| formula | space group | system | theory | close anti-site pair energy [eV] |
|---|---|---|---|---|
| TmTe₃ | #63 | Tm/Te site exchange, charge: 0 | ML-r2SCAN+rVV10 | 2.0 |